Estimates, from a fitted model

It is well established that the ML-estimated E_g of Ce0.82Nd0.18O1.9 is 3.7 eV.

- ReAs: ML-estimated melting temperature ~ 1800 K

So the ML-estimated elastic stiffness c_12 of Ce(HN)2 is 48.0 GPa.

As for CuFe2S2.6Se0.4, its ML-estimated bandgap is 0.8 electron volts.